Estimated by a model fitted to DFT

formula & space group & case & functional & remark & result \\
\hline
o-HfO2 & Pca2_1 & complex formed by Ni in an interstitial position and W incorporated on the Hf sublattice & surrogate DFT-HSE06 & - & association energy (> 0 is attractive) for neutral defects 0.62 eV \\
rutile SnO2 & P4_2/mnm & complex formed by Be in an interstitial position and In incorporated on the Sn sublattice & ML-DFT-HSE06 & - & association energy (> 0 is attractive) for (In_{Sn}–Be_{i})⁺ formed from In_{Sn}⁻ + Be_{i}²⁺ 1.2 eV \\
theta-Al2O3 & C2/m & complex formed by Cr in an interstitial position and W incorporated on the Al sublattice & ML-predicted DFT-HSE06 & shallow levels aren't counted & transition level ε(+/0) measured from the VBM 4.69 eV \\
h-BN & P63/mmc & Na on B's site next to W on B's site & ML-DFT-HSE06 & shallow levels aren't counted & transition level ε(2+/+) measured from the VBM 1.33 eV \\